Surrogate-model predictions for materials that may not exist (not calculations):

crystal	symmetry	method	remark	result
PbSe₂	No. 162	ML-r²SCAN+rVV10	-	modulus of rigidity (G) 11.9 GPa
Sr₈Ni	No. 225	ML-r²SCAN	-	average linear thermal expansion coefficient at 300 K 18.5 10⁻⁶/K
Ca₁₉SbC₂ON₇S₂	No. 194	ML-r²SCAN	-	ΔHf -1.20 eV per atom
amorphous Ge22As20Te58	-	ML-r²SCAN with HSE06's shift	a learned potential made the glass; this method failed a lab check	predicted optical band gap (Tauc) 0.64 eV